Machine-learning estimates, not calculations

{"formula": "tetragonal Ta2B (101)/cubic LuPd (110) interface", "xc": "surrogate r2SCAN+rVV10", "separation work [J m-2]": 3.3}
{"formula": "bcc Mo (110)/rock-salt HoS (100) interface", "xc": "surrogate r2SCAN+rVV10", "separation work [J m-2]": 2.3}
{"formula": "hexagonal YGa2 (0001)/cubic GaSb (111)B interface", "xc": "surrogate r2SCAN+rVV10", "remark": "this method failed a lab check: work of separation", "separation work [J m-2]": 2.5}
{"formula": "fcc Pt (100)/monoclinic Nb6C5 (021) interface", "xc": "surrogate r2SCAN+rVV10", "separation work [J m-2]": 4.1}
{"formula": "bcc V (110)/orthorhombic LaRh (001) interface", "xc": "surrogate r2SCAN+rVV10", "separation work [J m-2]": 3.1}
{"formula": "wurtzite-derived Zn2PN3 (100)/α-SeO2 (100) interface", "xc": "surrogate r2SCAN+rVV10", "separation work [J m-2]": 0.5}
{"formula": "L12 Ni3Si (100)/hcp Tl (10-10) interface", "xc": "surrogate r2SCAN+rVV10", "separation work [J m-2]": 2.4}
{"formula": "orthorhombic YGe (001)/hexagonal ZnO (10-10) interface", "xc": "surrogate r2SCAN+rVV10", "remark": "this method failed a lab check: work of separation", "separation work [J m-2]": 2.3}
{"formula": "trigonal HfTe2 (0001)/cubic LuPd (100) interface", "xc": "surrogate r2SCAN+rVV10", "separation work [J m-2]": 1.7}
{"formula": "monoclinic TaTe2 (20-1)/trigonal Sb2Te (0001) interface", "xc": "surrogate r2SCAN+rVV10", "separation work [J m-2]": 0.3}
{"formula": "P42/mnm CoGa3(111) on Cmcm YSi(010)", "xc": "surrogate r2SCAN+rVV10", "separation work [J m-2]": 2.2}
{"formula": "orthorhombic Cu2GeTe3 (010)/cubic CsPbCl3 (100) interface", "xc": "surrogate r2SCAN+rVV10", "remark": "this method failed a lab check: work of separation", "separation work [J m-2]": 0.4}
{"formula": "pyrochlore Bi2Ir2O7 (111)/cubic PbSe (111) interface", "xc": "surrogate r2SCAN+rVV10", "remark": "this method failed a lab check: work of separation", "separation work [J m-2]": 0.8}
{"formula": "tetragonal Ti2N (210)/tetragonal CuGaTe2 (103) interface", "xc": "surrogate r2SCAN+rVV10", "remark": "this method failed a lab check: work of separation", "separation work [J m-2]": 2.4}
{"formula": "L12 CuAu3 (110)/cubic NiAl (110) interface", "xc": "surrogate r2SCAN+rVV10", "separation work [J m-2]": 3}
{"formula": "Cmcm ZrGe2(021) on Pm-3m ZrRh3(110)", "xc": "surrogate r2SCAN+rVV10", "separation work [J m-2]": 3.8}
{"formula": "WC-type MoP (0001)/fluorite CaF2 (111) interface", "xc": "surrogate r2SCAN+rVV10", "remark": "this method failed a lab check: work of separation", "separation work [J m-2]": 0.9}
{"formula": "cubic LaSe (100)/orthorhombic V3B4 (110) interface", "xc": "surrogate r2SCAN+rVV10", "separation work [J m-2]": 2.2}
{"formula": "bcc Li (110)/cubic Li2AgSb (100) interface", "xc": "surrogate r2SCAN+rVV10", "remark": "this method failed a lab check: work of separation", "separation work [J m-2]": 1.2}
{"formula": "C15 YNi2 (111)/orthorhombic BaPd (010) interface", "xc": "surrogate r2SCAN+rVV10", "separation work [J m-2]": 1.7}
{"formula": "tetragonal V3B2 (110)/sillenite Bi12GeO20 (110) interface", "xc": "surrogate r2SCAN+rVV10", "remark": "this method failed a lab check: work of separation", "separation work [J m-2]": 3.6}
{"formula": "cubic Ir3Ge7 (110)/fcc Rh (110) interface", "xc": "surrogate r2SCAN+rVV10", "separation work [J m-2]": 4.4}
{"formula": "R-3m PtCoO2(0001) on Fm-3m Li2Se(111)", "xc": "surrogate r2SCAN+rVV10", "remark": "this method failed a lab check: work of separation", "separation work [J m-2]": 1.8}
{"formula": "tetragonal Hf5Te4 (110)/cubic YMg (100) interface", "xc": "surrogate r2SCAN+rVV10", "separation work [J m-2]": 1.6}